Output of a DFT surrogate for real and hypothetical materials (not first-principles results).

At the ML-r²SCANh level, Os2Ge3 (space group C2/m) shows a predicted electronic band gap of 0.7 eV.

At the ML-r2SCAN level, Ti3Cr9B7Pd (space group I4/mmm) shows a predicted electronic band gap of 0.0 eV.